ML estimates for possibly hypothetical materials

ML-r²SCAN+rVV10 run on Im-3m Nb(110) on Pm-3m KHgF3(100) (remark: this method failed a lab check) finished: work of separation = 4.34 J/m²